Approximate values from a learned model for known or invented materials.

1. Ti₂DyN (10-14) surface (space group No. 166): ML-RPBE E$_{ad}$ of O using RPBE -3.37 eV
2. CaLaO$_2$Cl (space group R3m): ML-r²SCAN formation energy per atom -3.35 eV atom⁻¹
3. SrP3 (space group C2/m), (20-1) surface, from the bulk band edges: ML-r²SCAN ionization potential (IP) 3.04 eV
4. Ag$_2$BaNb$_2$O$_7$ (space group Fmm2): ML-r²SCAN, without spin-orbit coupling, averaged at 300 K, over all directions mean hole effective mass m$_h$* 2.62 m₀
5. Sb$_3$Al$_2$(ScO$_4$)$_3$ (space group R-3), at 300 kelvin: ML-r²SCAN+U phonon thermal conductivity of the isotopically pure crystal 6.6 W m⁻¹ K⁻¹
6. C2/m NbAs2(001) on R-3m KNdTe2(0001): ML-r²SCAN+rVV10 with HSE06 band edges (remark: this method failed a lab check; 4f levels left out) electron injection barrier 0.98 eV
7. ZnO(10-10) contacted by VNi$_2$Ga: ML-r²SCAN with HSE06 band edges (remark: this method failed a lab check) electron injection barrier -0.18 eV
8. monolayer HfSe2 on PdTe2: ML-r²SCAN+rVV10 with HSE06 band edges (remark: this method failed a lab check) electron injection barrier 0.27 eV
9. NiBi$_2$O$_4$ (space group R-3m): ML-r²SCAN+rVV10 effective mass of electrons 0.80 m₀
10. FrTmS2 (space group P63/mmc): ML-r²SCAN+rVV10 (remark: without LO-TO splitting) maximum zone-center phonon frequency (no LO-TO splitting) 294 cm^-1
11. ZnBe$_3$GeN$_4$ (space group P3m1): ML-r²SCAN electronic contribution to the dielectric constant from r2SCAN 5.42
12. glassy silicon strontium oxynitride (Sr/(Si+Sr) = 0.36, N/(N+O) = 0.73): ML-r²SCAN with HSE06's shift (remark: a learned potential made the glass; this method failed a lab check) estimated Tauc bandgap E$_g$ 4.11 eV
13. RuCu7Al2Si2 (space group R3m): ML-r²SCAN modulus of rigidity 60 GPa
14. La8Ir5Cu (space group I-4): ML-r²SCAN formation energy per atom -0.68 eV atom⁻¹
15. CuCrHfS$_4$ (space group P2), (100) facet: ML-r²SCAN surface energy γ 0.54 J m-2
16. junction between β-Al$_{1.25}$In$_{0.5}$Ga$_{0.25}$O$_3$ and β-Al$_{1.5}$In$_{0.25}$Ga$_{0.25}$O$_3$ on β-Ga$_2$O$_3$(010): an ML model of a dielectric-dependent hybrid + SOC (remark: this method failed a lab check) valence band offset (β-Al$_{1.25}$In$_{0.5}$Ga$_{0.25}$O$_3$ relative to β-Al$_{1.5}$In$_{0.25}$Ga$_{0.25}$O$_3$) 0.04 eV
17. sodium in rhodium at 600 K: ML-r²SCAN ΔG$_{seg}$ (bulk → GB) -0.75 eV
18. InP(100) contacted by Ru$_2$B$_3$: ML-r²SCAN with HSE06 band edges (remark: this method failed a lab check) electron injection barrier 0.34 eV
19. V$_3$SnN (space group Cmcm), neutral Sn vacancy (Vac$_{\mathrm{Sn}}$), Sn-rich growth conditions: ML-r²SCAN defect formation energy 1.70 eV
20. ZnSnO3 (space group Pnma): ML-r²SCAN hole effective mass m$_h$* 3.18 m₀
21. ordered MoTe$_{0.5}$Se$_{1.5}$ (space group P3m1), neutral Te vacancy (V$_{\mathrm{Te}}$), Te-rich growth conditions: ML-r²SCAN+rVV10 defect formation energy 2.44 eV
22. Sc (space group P63/mmc), dilute Ta solute: ML-r²SCAN heat of solution with respect to the pure elemental solute 0.86 eV
23. Nb$_2$B$_2$C (space group P6$_3$/mmc), (10-10) facet: ML-r²SCAN E$_{vac}$ − E$_F$ 3.96 eV
24. InO(OH) (space group Pmn2$_1$): ML-r²SCAN+rVV10 bulk modulus 144 GPa
25. glassy Se$_{0.53}$Ga$_{0.23}$Si$_{0.18}$Ge$_{0.06}$: an ML model of a learned potential dens. 4.09 g/cm³
26. glassy In$_{0.33}$Ga$_{0.33}$Sn$_{0.28}$Hf$_{0.06}$O$_{1.67}$: ML-r²SCAN+rVV10 (remark: a learned potential made the glass) dens. 6.52 g/cm³
27. CaAu$_2$ (space group Imma), (001) facet: ML-r²SCAN E$_{vac}$ − E$_F$ 3.62 eV
28. RaHfSe$_3$ (space group P6$_3$/mmc): ML-HSE estimated E$_{gap}$ 0.18 eV
29. junction between Cd$_{0.875}$Mg$_{0.125}$Se$_{0.25}$Te$_{0.75}$ and InSb on In$_{0.0625}$Al$_{0.9375}$Sb(001): ML-HSE06 + SOC (remark: this method failed a lab check) valence band offset (Cd$_{0.875}$Mg$_{0.125}$Se$_{0.25}$Te$_{0.75}$ relative to InSb) -1.03 eV
30. Ca3Co2O6 (space group R-3c): ML-r²SCANh static dielectric constant κ 15.5
31. YTi$_2$Si$_2$ (space group I4/mmm): ML-r²SCAN, quasi-harmonic to first order mean linear thermal expansion coefficient at 300 K from r2SCAN 8.0 ppm/°C
32. Ba$_6$Sr$_5$ (space group Immm): ML-r²SCAN formation energy per atom 0.02 eV atom⁻¹